Estimated by a model fitted to DFT

Q: What does surrogate r2SCAN+rVV10 give for CsCl-type YbIn(110) on top of PbFCl-type CaHBr(001) (remark: this method failed a lab check: work of separation)?
A: The work of separation is 0.34 J/m².

Q: What does surrogate r2SCAN+rVV10 give for P-3m1 Ti2O(0001) on P63/m Si3N4(0001) (remark: this method failed a lab check: work of separation)?
A: The work of separation is 4.76 J/m².

Q: What does surrogate r2SCAN+rVV10 give for cubic TiN(100) on top of monoclinic GdNbO4(110) (remark: this method failed a lab check: work of separation)?
A: The work of separation is 1.23 J/m².

Q: What does surrogate r2SCAN+rVV10 give for the Ce(111)/MoN(0001) (δ-MoN type) interface (remark: this method has passed no lab check, and failed one on pairs that react)?
A: The work of separation is 4.15 J/m².

Task: estimate the surrogate r2SCAN+rVV10 result for P4/mmm SrNb4O6(001) on P4/nmm CaHI(001) (remark: this method failed a lab check: work of separation).
Answer: work of separation 0.66 J/m²

Q: What does surrogate r2SCAN+rVV10 give for orthorhombic FeSe2(101) on top of cubic RbGeI3(110)?
A: The work of separation is 0.3 J/m².

Task: estimate the surrogate r2SCAN+rVV10 result for Ta(110) on Nb-ended Nb2AlC(0001) (211 MAX structure) (remark: this method has passed no lab check, and failed one on pairs that react).
Answer: work of separation 5.45 J/m²

Q: What does surrogate r2SCAN+rVV10 give for Im-3m Ir3Ge7(110) on I4/mmm Ba2SnO4(001) (remark: this method failed a lab check: work of separation)?
A: The work of separation is 0.96 J/m².